Crystal  Space group  System  Functional  κ_ph ∥ c [W m⁻¹ K⁻¹]
ScSbS3  P21/m  at 300 K  ML-r²SCAN  1.81
AgInTa₂O₇  C2, no. 5  at 300 K  ML-r²SCAN  1.58
ThAgPO  R-3m  at 300 K  ML-r²SCAN  2.46
K2S3  Cmc21  at 300 K  ML-r2SCAN+rVV10  1.16
Ag2HgSiSe4  Pmn21  at 300 K  ML-r²SCAN  0.340
Cd3Se2S  P3m1  at 300 K  ML-r2SCAN+rVV10  5.4
SrCaZnF₆  P3̄1c, no. 163  at 300 K  ML-r²SCAN  2.15
Rb₂KInAs₂  Ibam, no. 72  at 300 K  ML-r2SCAN+rVV10  0.98
La₃YO₆  P1̄, no. 2  at 300 K  ML-r2SCAN+U  4.8
CoPtAsO₆  C2/c, no. 15  at 300 K  ML-r2SCAN+U  9.7
Na3VO3Se  R3c  at 300 K  ML-r²SCAN  1.06
Ca₇TaSi₄O₁₇F  Pc, no. 7  at 300 K  ML-r²SCAN  1.21
CuSr2ScSe4  I-4  at 300 K  ML-r²SCAN  0.74
Mg₂GeO₄  C2/m, no. 12  at 300 K  ML-r²SCAN  16.6
CuNaBrCl₃  P1, no. 1  at 300 K  ML-r2SCAN+rVV10  0.66
LiBa₃RuO₆  R3̄c, no. 167  at 300 K  ML-r²SCAN  2.92